Estimates for ideal, clean interfaces

crystal; method; remark; ideal work of separation [J m-2]
P63/mmc MnBi(10-10) on R-3m RbDyO2(10-14); ML-predicted r2SCAN+rVV10; this method failed a lab check: work of separation; 0.42
Pm-3m TaIr3(111) on P42/mnm FeF2(101); ML-predicted r2SCAN+rVV10; this method failed a lab check: work of separation; 1.76
Fm-3m Ir(100) on R-3c Ti2O3(11-20); ML-predicted r2SCAN+rVV10; -; 3.12
Al(001)/MgCO₃(10−14); ML-predicted r2SCAN+rVV10; this method failed a lab check: a work of adhesion's change between two substrates; 0.34
Pa-3 MgSe₂(110)/P4₂/nmc ZrO₂(100); ML-predicted r2SCAN+rVV10; -; 0.96
Au(001)/YAlO₃(100); ML-predicted r2SCAN+rVV10; this method failed a lab check: a work of adhesion's change between two substrates; 1.01
Pnma PdSi(011)/P6/mmm ScB₂(11-20); ML-predicted r2SCAN+rVV10; -; 4
P4₂/mnm RuO₂(101)/Pn-3m Cu₂O(110); ML-predicted r2SCAN+rVV10; this method failed a lab check: work of separation; 1.38
Pm-3m CoAl(110)/P2₁/c La₂Si₂O₇(011); ML-predicted r2SCAN+rVV10; this method failed a lab check: work of separation; 0.76
R3m Sb₂TeSe₂(0001)/R-3m NaScO₂(0001); ML-predicted r2SCAN+rVV10; -; 0.38
Ag(111)/B-terminated MgB₂(10−14); ML-predicted r2SCAN+rVV10; this method has passed no lab check, and failed one on pairs that react; 1.77
I4/mcm Zr₂Si(101)/I-4 BPO₄(100); ML-predicted r2SCAN+rVV10; this method failed a lab check: work of separation; 0.89
Pm-3m FeNi₃(111)/Pnma IrSi(101); ML-predicted r2SCAN+rVV10; -; 4.11
I4/m Hf₅Te₄(110)/R-3c LaCuO₃(01-12); ML-predicted r2SCAN+rVV10; -; 4.88
P6₃/mmc Zr₂InN(0001)/Pm-3m FeNi₃(111); ML-predicted r2SCAN+rVV10; -; 4.81
Im-3m Nb(100)/P-4m2 InGaP₂(100) [zincblende (110)]; ML-predicted r2SCAN+rVV10; this method failed a lab check: work of separation; 3.58